Surrogate-model predictions

| compound | symmetry | case | functional | binding energy (positive if they attract) (between neutral defects) [eV] |
|---|---|---|---|---|
| hafnium oxide | Pca2_1 | W atom occupying a Hf lattice site paired with a native O interstitial | estimated HSE06 hybrid DFT | 2.86 |